Estimated by a model fitted to DFT

| formula | theory | work of separation [J/m²] |
|---|---|---|
| Ir3Si(001) on ThIr5(10-10) | surrogate r2SCAN+rVV10 | 4.69 |
| LaPd3(100) on Bi(01-12) | surrogate r2SCAN+rVV10 | 2.19 |